Estimates, from a fitted model

Columns: ML-estimated band gap [eV]; ML-estimated energy of formation [eV/atom]; ML-estimated high-frequency dielectric constant; ML-estimated melting point [kelvin]; ML-estimated bulk modulus [GPa]
SbCF = 2.43 -0.47 4.36 598 15.2
Cs1.99Rb0.01Hg6S7 (P42nm) = 1.60 -0.53 6.1 948 36.5
CoGaO3 = 2.10 -1.77 5.1 1755 221
NiS6Ta2 = 0.56 -0.94 18.9 1548 53
P1.9Ge0.1Rh = 0.85 -0.64 20.6 1576 178
Br5LaNiO16 = 3.36 -0.47 3.52 671 30.2
Bi38CdO58 = 2.94 -1.22 5.9 1151 58
Co2La2O3S2 = 1.49 -2.30 5.8 1772 90
Ba2SmTaCu2O8 = 1.86 -2.71 5.5 1839 118
Br3Cd4Sb2 = 1.87 -0.56 6.7 770 29.2
Ga2HgTe4 = 1.30 -0.38 9.9 998 32.2
Cs0.94Rb0.06Pr2CuSe4 (Cmcm) = 1.53 -1.72 6.2 1438 42.6
GaLaO5Zn2 = 3.69 -2.47 3.89 1774 134
YRbSe1.92S0.08 = 3.15 -2.01 4.90 1673 39.9
K1.4Tl0.6Ga3CuSe6 = 1.80 -0.84 5.9 1054 32.4
KYTe0.5Si1.5O6 = 4.59 -2.94 3.01 1551 73